Output of a DFT surrogate for real and hypothetical materials (not calculations).

Compound; Functional; Result
cubic CdS(110)/cubic Si(111) heterointerface; ML-r2SCAN+rVV10 with HSE06 band edges; VBM of CdS relative to Si -1.52 eV
tetragonal Ba₄As₂O(001)/rhombohedral CaCO₃(0001) heterointerface; ML-r2SCAN+rVV10 with HSE06 band edges; VBM of Ba₄As₂O relative to CaCO₃ 4.16 eV